Machine-learning estimates, not calculations

Task: estimate the estimated r2SCAN+rVV10 result for a PrMg2(100)/AuI(001) junction (remark: this method failed a lab check: work of separation).
Answer: ideal work of separation 1.8 J/m²

Q: What does estimated r2SCAN+rVV10 give for P6/mmm FeSn(0001) on P-3m1 Co2AlSi2(0001)?
A: The ideal work of separation is 3.2 J/m².

Q: What does estimated r2SCAN+rVV10 give for P63/mmc Hf2S(10-12) on P6/mmm YB2(10-11)?
A: The ideal work of separation is 2.7 J/m².

Task: estimate the estimated r2SCAN+rVV10 result for an Os(10-10)/MnPd(001) junction.
Answer: ideal work of separation 4.9 J/m²

Q: What does estimated r2SCAN+rVV10 give for a Sr3SnO(100)/Ni3Si(110) junction?
A: The ideal work of separation is 2.5 J/m².

Task: estimate the estimated r2SCAN+rVV10 result for P-3m1 MgBe2N2(0001) on P-3c1 Mg4Nb2O9(0001).
Answer: ideal work of separation 1.5 J/m²

Q: What does estimated r2SCAN+rVV10 give for a HfTe3(001)/MnGa(001) junction?
A: The ideal work of separation is 1.8 J/m².

Q: What does estimated r2SCAN+rVV10 give for a Na2S(110)/LaInO3(100) junction?
A: The ideal work of separation is 0.8 J/m².

Task: estimate the estimated r2SCAN+rVV10 result for P4/mmm K2PtCl4(001) on P2/c ScTaO4(11-1).
Answer: ideal work of separation 0.3 J/m²

Task: estimate the estimated r2SCAN+rVV10 result for an Ac(111)/InP(110) junction (remark: this method failed a lab check: work of separation).
Answer: ideal work of separation 1.7 J/m²

Task: estimate the estimated r2SCAN+rVV10 result for a HfTe2(0001)/NiSb(10-11) junction.
Answer: ideal work of separation 0.9 J/m²

Q: What does estimated r2SCAN+rVV10 give for Pm-3m FeCo(110) on R-3m RbTmS2(10-14) (remark: this method failed a lab check: work of separation)?
A: The ideal work of separation is 1.7 J/m².

Task: estimate the estimated r2SCAN+rVV10 result for Im-3m V(100) on P63/mmc SrIn2P2(0001) (remark: this method failed a lab check: work of separation).
Answer: ideal work of separation 2.2 J/m²

Task: estimate the estimated r2SCAN+rVV10 result for a TiAl(101)/SnWO4(010) junction (remark: this method failed a lab check: work of separation).
Answer: ideal work of separation 1.3 J/m²

Q: What does estimated r2SCAN+rVV10 give for a Li3Sb(110)/Ca2PI(10-14) junction?
A: The ideal work of separation is 0.7 J/m².

Q: What does estimated r2SCAN+rVV10 give for a NbP(101)/NiTe2(0001) junction?
A: The ideal work of separation is 1.3 J/m².

Q: What does estimated r2SCAN+rVV10 give for a BaSnO3(100)/BaZnF4(010) junction?
A: The ideal work of separation is 1 J/m².

Q: What does estimated r2SCAN+rVV10 give for P4/mbm YB4(110) on P63/mmc Ti2InN(0001)?
A: The ideal work of separation is 4.5 J/m².

Q: What does estimated r2SCAN+rVV10 give for a perovskite CaSnO3(100)/LaGaO3(001) junction?
A: The ideal work of separation is 3.1 J/m².

Task: estimate the estimated r2SCAN+rVV10 result for an Ir(100)/BiOCl(001) junction (remark: this method failed a lab check: work of separation).
Answer: ideal work of separation 0.9 J/m²

Q: What does estimated r2SCAN+rVV10 give for an Al(100)/RuB2(100) junction?
A: The ideal work of separation is 2.9 J/m².

Task: estimate the estimated r2SCAN+rVV10 result for a Ca(001)/Sn-terminated 211 MAX-type Zr2SnC(0001) stack (remark: this method has passed no lab check, and failed one on pairs that react).
Answer: ideal work of separation 2.3 J/m²

Task: estimate the estimated r2SCAN+rVV10 result for a TaAs2(10-1)/LaMg2(100) junction.
Answer: ideal work of separation 2.3 J/m²

Task: estimate the estimated r2SCAN+rVV10 result for a TaO2(110)/PbS(111) junction (remark: this method failed a lab check: work of separation).
Answer: ideal work of separation 0.6 J/m²

Task: estimate the estimated r2SCAN+rVV10 result for a PtSn2(110)/Bi2In4S9(001) junction (remark: this method failed a lab check: work of separation).
Answer: ideal work of separation 0.7 J/m²

Task: estimate the estimated r2SCAN+rVV10 result for a Pt3Sn(111)/rock salt-type LiCl(001) stack (remark: this method failed a lab check: a work of adhesion's change between two substrates).
Answer: ideal work of separation 0.4 J/m²

Q: What does estimated r2SCAN+rVV10 give for a Sm(0001)/CoSn2(100) junction?
A: The ideal work of separation is 2.5 J/m².

Task: estimate the estimated r2SCAN+rVV10 result for a NbB2(10-11)/Si(110) junction (remark: this method failed a lab check: work of separation).
Answer: ideal work of separation 2.4 J/m²

Q: What does estimated r2SCAN+rVV10 give for P21212 Pd7Se4(010) on R-3m MgAl2Se4(0001) (remark: this method failed a lab check: work of separation)?
A: The ideal work of separation is 0.6 J/m².

Q: What does estimated r2SCAN+rVV10 give for Pm-3m TbMg(110) on P63/mmc Ti2AlN(0001)?
A: The ideal work of separation is 2.9 J/m².

Task: estimate the estimated r2SCAN+rVV10 result for a TaAs2(20-1)/NdHg(100) junction.
Answer: ideal work of separation 2.7 J/m²

Task: estimate the estimated r2SCAN+rVV10 result for a Mg(10-10)/SiC(100) (F-43m) junction (remark: this method failed a lab check: work of separation).
Answer: ideal work of separation 3.4 J/m²